Estimated by a model fitted to DFT

Task: estimate the ML-r2SCAN+rVV10 result for P63/mcm Hf5Si3(10-10) on Fm-3m Rh(110).
Answer: work of separation (WoS) 5.9 J m⁻²

Q: What does ML-r2SCAN+rVV10 give for P63/mcm Hf5Ge3(10-10) on F-43m BP(110) (remark: this method failed a lab check: work of separation)?
A: The work of separation (WoS) is 3.8 J m⁻².

Task: estimate the ML-r2SCAN+rVV10 result for Na (110) on Y-terminated YB₂ (11−21) (remark: this method has passed no lab check, and failed one on pairs that react).
Answer: interfacial cleavage energy 0.8 J m⁻²

Q: What does ML-r2SCAN+rVV10 give for the fcc Cu (110)/hexagonal MgB₂ (10-11) interface?
A: The work of separation (WoS) is 2.6 J m⁻².

Task: estimate the ML-r2SCAN+rVV10 result for the cubic LaNi₂ (110)/trigonal Zr₅Te₆ (11-20) interface.
Answer: work of separation (WoS) 2.2 J m⁻²

Task: estimate the ML-r2SCAN+rVV10 result for the orthorhombic PtSi (100)/L10 MnPt (001) interface.
Answer: work of separation (WoS) 3.5 J m⁻²

Q: What does ML-r2SCAN+rVV10 give for the C49 ZrSi₂ (010)/hexagonal Be (0001) interface?
A: The work of separation (WoS) is 3.1 J m⁻².

Task: estimate the ML-r2SCAN+rVV10 result for the tetragonal Sr₄As₂O (001)/PbFCl-type BaHCl (001) interface.
Answer: work of separation (WoS) 0.2 J m⁻²

Task: estimate the ML-r2SCAN+rVV10 result for the bcc Mo (100)/β-Lu₂Si₂O₇ (010) interface (remark: this method failed a lab check: work of separation).
Answer: work of separation (WoS) 1.9 J m⁻²

Task: estimate the ML-r2SCAN+rVV10 result for the TaN (11-20) [P-62m]/tetragonal MgF₂ (100) interface (remark: this method failed a lab check: work of separation).
Answer: work of separation (WoS) 1.3 J m⁻²

Task: estimate the ML-r2SCAN+rVV10 result for the tetragonal MoO₂ (100)/hexagonal LiPd (10-10) interface.
Answer: work of separation (WoS) 1.4 J m⁻²

Q: What does ML-r2SCAN+rVV10 give for the tetragonal TaO₂ (110)/rhombohedral AlF₃ (10-14) interface (remark: this method failed a lab check: work of separation)?
A: The work of separation (WoS) is 1.2 J m⁻².